Calculated results with some random noise added

HfO2 [Pca21], Zr on Hf's site next to a vacancy of O / approximate hybrid DFT (HSE06) / binding energy (positive if they attract) (Zr_Hf(0) + v_O(0) → Zr_Hf–v_O(0)) 0.19 eV
cubic Y2O3 [Ia-3], Ge on Y's site next to Si on Y's site / approximate hybrid DFT (HSE06) / binding energy (positive if they attract) (Ge_Y(+1) + Si_Y(+1) → Ge_Y–Si_Y(+2)) 0.3 eV
ordered Hf$_{0.5}$Zr$_{0.5}$O$_{2}$ [Pc], complex formed by La replacing Hf and Ta replacing Hf, alloy in an ordered configuration / approximate hybrid DFT (HSE06) (remark: the host may rearrange around La_Hf–Ta_Hf(+2)) / transition level above valence band (+2/+1) 0.41 eV
β-gallium oxide, complex formed by Sn replacing Ga and a Ga vacancy / approximate hybrid DFT (HSE06) (remark: Sn_Ga–v_Ga(+2) can rearrange into a lower defect; the host may rearrange around Sn_Ga–v_Ga(+2); Sn_Ga–v_Ga can rearrange into a lower defect) / transition level below conduction band (+2/0) 2.97 eV